Surrogate-model predictions

{"compound": "elemental silicon (Si)", "system": "Cu diffusing interstitially, +2 charge state", "method": "surrogate DFT (r2SCAN)", "migration barrier [eV]": 0.34}
{"compound": "ZrO2", "space_group": "P21/c", "system": "Ti migration by the interstitial mechanism, monoclinic, charge 0", "method": "surrogate hybrid DFT (HSE06)", "migration barrier [eV]": 2.42}
{"compound": "monoclinic hafnium(IV) oxide (HfO2)", "space_group": "P21/c", "system": "As diffusing interstitially, monoclinic, +1 charge state", "method": "surrogate hybrid DFT (HSE06)", "migration barrier [eV]": 2.84}
{"compound": "platinum (Pt)", "system": "vacancy-assisted diffusion of substitutional Re on Pt sites", "method": "ML-estimated DFT (r2SCAN)", "migration barrier [eV]": 1.75}
{"compound": "rhombohedral yttrium oxide fluoride (YOF)", "space_group": "R-3m", "system": "Pt diffusing interstitially, rhombohedral, +2 charge state", "method": "ML-estimated DFT (r2SCAN)", "migration barrier [eV]": 2.2}
{"compound": "monoclinic aluminum(III) oxide (Al2O3)", "space_group": "C2/m", "system": "Co diffusing interstitially, θ-phase, +2 charge state", "method": "ML-hybrid DFT (HSE06)", "migration barrier [eV]": 0.46}
{"compound": "monoclinic ordered Hf0.5Zr0.5O2", "space_group": "Pc", "system": "Fe diffusing interstitially, ordered ferroelectric, neutral", "method": "ML-predicted hybrid DFT (HSE06)", "migration barrier [eV]": 1.62}
{"compound": "elemental rhodium (Rh)", "system": "vacancy-assisted diffusion of substitutional Ca on Rh sites", "method": "estimated DFT (r2SCAN)", "migration barrier [eV]": 2.01}
{"compound": "hexagonal carborundum (SiC)", "space_group": "P63mc", "system": "Sn diffusing interstitially, 4H, +4 charge state", "method": "estimated DFT (r2SCAN)", "migration barrier [eV]": 3.55}
{"compound": "cubic yttrium sesquioxide (Y2O3)", "space_group": "Ia-3", "system": "Mn diffusing interstitially, bixbyite, neutral", "method": "estimated hybrid DFT (HSE06)", "migration barrier [eV]": 0.98}
{"compound": "rhombohedral lithium metatantalate (LiTaO3)", "space_group": "R3c", "system": "Si diffusing interstitially, rhombohedral, neutral", "method": "ML-hybrid DFT (HSE06)", "migration barrier [eV]": 0.94}
{"compound": "gallium mononitride (GaN)", "system": "Ru diffusing interstitially, +4 charge state", "method": "ML-predicted hybrid DFT (HSE06)", "migration barrier [eV]": 2.25}
{"compound": "gallium monophosphide (GaP)", "system": "As diffusing interstitially, -1 charge state", "method": "estimated DFT (r2SCAN)", "migration barrier [eV]": 0.82}
{"compound": "cubic boron nitride (BN)", "space_group": "F-43m", "system": "Pt diffusing interstitially, zinc-blende, +2 charge state", "method": "ML-DFT (r2SCAN)", "migration barrier [eV]": 2.31}
{"compound": "trigonal germanium(IV) oxide (GeO2)", "space_group": "P3121", "system": "N diffusing interstitially, α-quartz, -3 charge state", "method": "ML-DFT (r2SCAN)", "migration barrier [eV]": 1.56}
{"compound": "cubic red copper oxide (Cu2O)", "space_group": "Pn-3m", "system": "Ga diffusing interstitially, cuprite, +1 charge state", "method": "ML-predicted hybrid DFT (HSE06)", "migration barrier [eV]": 0.53}
{"compound": "TiO2", "space_group": "P42/mnm", "system": "As migration by the interstitial mechanism, rutile, charge +3", "method": "estimated DFT (r2SCAN)", "migration barrier [eV]": 1.41}
{"compound": "cubic zinc monosulfide (ZnS)", "space_group": "F-43m", "system": "W diffusing interstitially, zinc-blende, +2 charge state", "method": "estimated DFT (r2SCAN)", "migration barrier [eV]": 1.01}
{"compound": "trigonal lanthanum sesquioxide (La2O3)", "space_group": "P-3m1", "system": "vacancy-assisted diffusion of substitutional Se on O sites, hexagonal, +2 charge state", "method": "estimated DFT (r2SCAN)", "migration barrier [eV]": 1.73}
{"compound": "hexagonal moly disulfide (MoS2)", "space_group": "P63/mmc", "system": "Ru diffusing interstitially, bulk 2H, neutral", "method": "ML-predicted DFT (r2SCAN)", "migration barrier [eV]": 1.34}
{"compound": "tetragonal hafnium(IV) silicate (HfSiO4)", "space_group": "I41/amd", "system": "Pd diffusing interstitially, zircon-type, +1 charge state", "method": "estimated DFT (r2SCAN)", "migration barrier [eV]": 0.4}
{"compound": "aluminium nitride (AlN)", "system": "Cr diffusing interstitially, +1 charge state", "method": "ML-predicted DFT (r2SCAN)", "migration barrier [eV]": 1.81}
{"compound": "monoclinic indium gallium zinc oxide (InGaZnO4)", "space_group": "P2/m", "system": "W diffusing interstitially, ordered crystalline, +1 charge state", "method": "surrogate DFT (r2SCAN)", "migration barrier [eV]": 0.94}
{"compound": "hexagonal tungsten(IV) selenide (WSe2)", "space_group": "P63/mmc", "system": "Zr diffusing interstitially, bulk 2H, +2 charge state", "method": "ML-hybrid DFT (HSE06)", "migration barrier [eV]": 1.71}